ML estimates for materials that may not exist (not calculations):

We ran ML-DFT (r2SCAN) on orthorhombic Ni5ZrO4(BO3)2 (Pnma) and found that its shear modulus is 78 GPa.